Machine-learning estimates, not calculations

rhombohedral LaAlO3, Fe in place of one Al atom paired with Ge at an Al site | ML-estimated HSE06 (remark: shallow levels aren't counted) | transition level above valence band (+1/0) 3.34 eV